Crystal & Space group & Theory & Remark & Result \\
\hline
monoclinic CN3Ti4 & P2/c & ML-LDA & - & shear modulus G 217 GPa \\
ZrNi2Si2 on SiGe(110) & - & ML-r²SCAN with HSE06 band edges & this method failed a lab check & electron injection barrier 0.68 eV \\
tetragonal Be2S4Si & I-4 & ML-r2SCAN & - & bulk modulus 72 GPa \\
monoclinic BrInPbS2 & P21/m & ML-r²SCAN+rVV10 & - & formation energy from the elements -0.80 eV/atom \\